Estimates for ideal, clean interfaces

SrTl(110)/CaF₂(110) by ML-estimated r²SCAN+rVV10 (remark: this method failed a lab check: work of separation) -> interface separation energy 1.23 J m-2
ZrRu(100)/ZnSe(110) by ML-estimated r²SCAN+rVV10 (remark: this method failed a lab check: work of separation) -> interface separation energy 2.21 J m-2
MoB(001)/MnAs(101̄0) by ML-estimated r²SCAN+rVV10 -> interface separation energy 2.3 J m-2
P4/mmm TaRu(101) on I4/m Ti5Te4(110) by ML-estimated r²SCAN+rVV10 -> interface separation energy 2.04 J m-2
P-6m2 LiPd(10-11) on F-43m GaAs(110) by ML-estimated r²SCAN+rVV10 (remark: this method failed a lab check: work of separation) -> interface separation energy 1.6 J m-2
Nb(100)/DyH₂(110) by ML-estimated r²SCAN+rVV10 -> interface separation energy 2.24 J m-2
WS₂(0001)/YNiSb(110) by ML-estimated r²SCAN+rVV10 -> interface separation energy 0.68 J m-2
F-43m ZnSe(100) on Pm-3m KMgF3(100) by ML-estimated r²SCAN+rVV10 -> interface separation energy 0.61 J m-2
P4/nmm CuMnAs(100) on R-3 CrBr3(0001) by ML-estimated r²SCAN+rVV10 (remark: this method failed a lab check: work of separation) -> interface separation energy 0.48 J m-2
Fm-3m TaC(100) on Cmcm BaPd(010) by ML-estimated r²SCAN+rVV10 -> interface separation energy 1.12 J m-2
PaN(100)/Mo₂N(001) by ML-estimated r²SCAN+rVV10 -> interface separation energy 2.9 J m-2
ZrRh₃(100)/Na(100) by ML-estimated r²SCAN+rVV10 -> interface separation energy 1.57 J m-2
RuB₂(110) (ruthenium diboride type) with an Al(001) overlayer by ML-estimated r²SCAN+rVV10 (remark: this method has passed no lab check, and failed one on pairs that react) -> work of interfacial separation per unit area 2.94 J m-2
Cmcm Pd3S(001) on Pm-3m Cu3Au(111) by ML-estimated r²SCAN+rVV10 -> interface separation energy 2.33 J m-2
P63/mcm Hf5Al3N(0001) on Fm-3m Rh(100) by ML-estimated r²SCAN+rVV10 -> interface separation energy 5.53 J m-2
Ti(101̄1)/TiSe₂(0001) by ML-estimated r²SCAN+rVV10 -> interface separation energy 2.71 J m-2